# Neural-network predictions for materials that may not exist

At the ML-r²SCAN+rVV10 level, a neutral vacant S site (Va_{S}) in monoclinic Bi1 Cs1 S4 Si1 [P21/c, no. 14] (S-rich) shows an energy of formation of 2.13 eV.
At the ML-r²SCAN+U level, a neutral vacant O site (Va_{O}) in rhombohedral Ga6 Hf2 Mg6 O20 Sr1 [R-3, no. 148] (O-rich) shows an energy of formation of 5.04 eV.
According to ML-r²SCAN+rVV10, a neutral vacant Sb site (Va_{Sb}) in orthorhombic Al4 Ga1 Sb5 [Imm2, no. 44] (Sb-rich) has an energy of formation of 3.65 eV.
At the ML-r²SCAN+rVV10 level, a neutral vacant Ag site (Va_{Ag}) in orthorhombic Ag1 Sb4 Tl2 V1 [Fddd, no. 70] (Ag-rich) shows an energy of formation of 0.60 eV.
At the ML-r²SCAN level, a neutral S vacancy in PdHf3S6 [Pnma] (S-rich) shows an energy of formation of 2.96 eV.
According to ML-r²SCAN, a neutral vacant Mn site (Va_{Mn}) in cubic Mn3 Sr1 V1 [Pm-3m, no. 221] (Mn-rich) has an energy of formation of 1.10 eV.
According to ML-r²SCAN, a neutral vacant Sb site (Va_{Sb}) in rhombohedral Au3 Fr1 K2 Sb2 [R-3m, no. 166] (Sb-rich) has an energy of formation of 2.64 eV.
According to ML-r²SCAN+rVV10, a neutral vacant H site (Va_{H}) in triclinic C16H38N4O4 [P-1, no. 2] (H-rich) has an energy of formation of 1.63 eV.
According to ML-r²SCAN, a neutral vacant O site (Va_{O}) in triclinic Cs1 Ni9 O10 [P-1, no. 2] (O-rich) has an energy of formation of 2.84 eV.
At the ML-r²SCAN level, a neutral vacant O site (Va_{O}) in triclinic O5 Sr3 Zr1 [P-1, no. 2] (O-rich) shows an energy of formation of 6.69 eV.
According to ML-r²SCAN, a neutral vacant N site (Va_{N}) in orthorhombic Ca2 Ga1 N3 Sn1 [Pnma, no. 62] (N-rich) has an energy of formation of 2.09 eV.
At the ML-r²SCAN level, a neutral Sr vacancy in SrZn7O8 [P3m1] (Sr-rich) shows an energy of formation of 7.58 eV.
At the ML-r²SCAN level, a neutral vacant N site (Va_{N}) in monoclinic La6 N1 Te5 [C2/m, no. 12] (N-rich) shows an energy of formation of 3.53 eV.
According to ML-r²SCAN, a neutral vacant Pd site (Va_{Pd}) in monoclinic Bi12 O25 P1 Pd1 Sr3 [C2/c, no. 15] (Pd-rich) has an energy of formation of 1.82 eV.
At the ML-r²SCAN+rVV10 level, a neutral vacant Se site (Va_{Se}) in monoclinic Cs2 Ge2 Se3 Te1 [P21/c, no. 14] (Se-rich) shows an energy of formation of 1.41 eV.
At the ML-r²SCAN level, a neutral vacant Hf site (Va_{Hf}) in orthorhombic Fe7 Ge8 Hf14 Sn1 Ti2 [Pmmm, no. 47] (Hf-rich) shows an energy of formation of 1.00 eV.
According to ML-r²SCAN, a neutral vacant Cs site (Va_{Cs}) in tetragonal Cs2 F6 Rh1 [P42/mnm, no. 136] (Cs-rich) has an energy of formation of 5.70 eV.
At the ML-r²SCAN level, a neutral vacant N site (Va_{N}) in orthorhombic N1 Pt1 Ti2 [Cmcm, no. 63] (N-rich) shows an energy of formation of 3.90 eV.
At the ML-r²SCAN level, a neutral Co vacancy in ZrCoGa2 [I4mm] (Co-rich) shows an energy of formation of 0.87 eV.
At the ML-r²SCAN+U level, a neutral W vacancy in RhWO4 [Cmmm] (W-rich) shows an energy of formation of 5.49 eV.
At the ML-r²SCAN level, a neutral vacant O site (Va_{O}) in orthorhombic C3H2AgN3O2 [Pbca, no. 61] (O-rich) shows an energy of formation of 1.69 eV.
At the ML-r²SCAN level, a neutral vacant N site (Va_{N}) in monoclinic Hf2 Li12 Mg3 N18 Zr7 [Cm, no. 8] (N-rich) shows an energy of formation of 4.14 eV.
According to ML-r²SCAN, a neutral vacant Ir site (Va_{Ir}) in gamma-Ir2Zn11 (Ir-rich) has an energy of formation of 1.66 eV.
At the ML-r²SCAN level, a neutral vacant Mn site (Va_{Mn}) in tetragonal Co8 Mn7 Sn5 [P4/mmm, no. 123] (Mn-rich) shows an energy of formation of 0.79 eV.